{"formula": "Fe (100) [Im-3m] covered by Li (110) [Im-3m], fit 2", "xc": "ML-r2SCAN+rVV10", "remark": "this method failed a lab check", "work of separation [J/m²]": 1.71}
{"formula": "MoSi-terminated W5Si3-structured Mo5Si3 (110) covered by Pt (111)", "xc": "ML-r2SCAN+rVV10", "remark": "this method failed a lab check", "work of separation [J/m²]": 4.95}
{"formula": "Au(111) on Mg-ended KMgF3(001) (cubic perovskite structure)", "xc": "ML-r2SCAN+rVV10", "remark": "this method failed a lab check", "work of separation [J/m²]": 0.48}
{"formula": "InS (100) [Pnnm]/BaO2 (110) [I4/mmm] junction, fit 3", "xc": "ML-r2SCAN+rVV10 with HSE06 band edges", "valence offset (film less substrate) [eV]": -1.19}
{"formula": "Ga2 Ge3 Rh6 Zn1", "sg": "P-31m, trigonal", "xc": "ML-r2SCAN", "shear modulus [GPa]": 57}
{"formula": "TbPO4 (terbium phosphate)", "sg": "I4_1/amd, tetragonal", "case": "Zr atom occupying a Tb lattice site", "xc": "ML-HSE06", "remark": "further charges may be stable; 4f levels left out", "transition level above valence band (+1/0) [eV]": 5.13}
{"formula": "Hf5Sc12Sb2As4P12", "sg": "P4mm", "xc": "ML-r2SCAN", "formation energy [eV/atom]": -1.47}
{"formula": "ScCu2Ga/AlP (110) Schottky junction", "xc": "ML-r2SCAN", "interface energy [J/m²]": 0.24}
{"formula": "B9 Mg1 N1", "sg": "R-3m, rhombohedral", "case": "Si atom occupying a N lattice site", "xc": "ML-HSE06", "remark": "further charges may be stable", "transition level above valence band (+1/0) [eV]": 1.12}
{"formula": "Mo7 Sc7 Ta20 W3", "sg": "Fmm2, orthorhombic", "xc": "ML-r2SCAN", "bulk modulus [GPa]": 173}
{"formula": "Si10Se75S15 glass", "xc": "ML-r2SCAN+rVV10", "remark": "a learned potential made the glass", "density [g/cm³]": 3.63}
{"formula": "ordered Ba0.4SrCa0.6Ga", "sg": "Fm-3m, cubic", "xc": "ML-r2SCAN", "plasma frequency [eV]": 1.73}